Machine-learning estimates, not calculations

2H-tungsten diselenide, pair made of W-site In and Se-site P | ML-estimated HSE06 | binding energy Eb (positive if bound) for In_W (q = -2) + P_Se (q = -1) ⇌ (In_W-P_Se) (q = -3): -0.95 eV
α-Al2O3 (R-3c), Ag on Al's site next to Zn on Al's site | surrogate HSE06 (remark: shallow levels aren't counted) | (0/-) defect level above the top of the valence band: 1.08 eV
rutile titanium dioxide (P42/mnm, No. 136), interstitial Fe diffusion, q = 0 | ML-HSE06 | migration barrier: 0.65 eV
4H-silicon carbide, pair made of C-site Sc and Si-site Sn | ML-predicted HSE06 (remark: shallow levels aren't counted) | (0/-) defect level below the bottom of the conduction band: 1.28 eV